## triclinic La5Y3O12 [P1]
ML-r²SCAN and HSE06 results
clamped-ion dielectric permittivity ε(∞): 3.7

## Ba4GdCu3O9 [Pm-3n]
ML-r²SCAN results
enthalpy of formation: -2.3 eV/atom

## SrGa3 [C2/m], (111) surface
ML-r²SCAN results
work function: 3.4 eV

## silicon strontium oxynitride glass (Si0.74Sr0.26O1.331N0.273)
an ML model of a learned potential results
mass density: 3.0 g/cm³

## Mg3RuO5 [Pmma]
ML-r²SCAN results
estimated energy gap: 0.2 eV

## silicon aluminum lanthanum boron oxynitride glass (Si0.48Al0.28La0.16B0.08O0.781N0.639)
ML-r²SCAN results
remark: a learned potential made the glass
εs: 11

## monoclinic Be4HfN4 [P2/c], neutral V_N center, under nitrogen-rich conditions
ML-r²SCAN results
E_f: 4.3 eV

## orthorhombic NaF [Pnma]
ML-r²SCAN results
bulk elastic modulus: 51 GPa

## Cu3Ta2O8 [P-1]
ML-r²SCAN+U results
G: 56 GPa

## tetragonal CuAl3As2Se2 [P-4m2], Hf_Al center
ML-HSE results
remark: further charges may be stable
(0/-1) defect level above the top of the valence band: 1.8 eV

## Zr5Ge3/BP (110) interface
ML-r²SCAN results
specific interface energy γi: 1.0 J/m2

## rhombohedral ordered Mg0.5Cd0.5Te [R3m], Mg–Te exchange defect, charge: 0
ML-r²SCAN+rVV10 results
E_f (close antisite pair): 5.7 eV

## hexagonal GaN (10-10) covered by PbSb2O6 (10-11)
ML-r²SCAN+rVV10 with HSE06 band edges results
valence-band edge of PbSb2O6 above that of GaN: -0.5 eV

## In0.1875Al0.0625Ga0.75N–Mg0.375Zn0.625O heterointerface on ZnO(10−10)
ML-HSE06+SOC results
remark: this method failed a lab check
valence-band edge of In0.1875Al0.0625Ga0.75N above that of Mg0.375Zn0.625O: 0.4 eV

## Ga7Te10 (01-12) covered by AlInAs2 (100) [zincblende (110)]
ML-r²SCAN+rVV10 with HSE06 band edges results
valence-band edge of AlInAs2 above that of Ga7Te10: -0.1 eV

## amorphous Fe59Co14Ta12Cr15
ML-r²SCAN results
remark: a learned potential made the glass; the modulus is about 15% above a fully relaxed glass's
Young's modulus: 145 GPa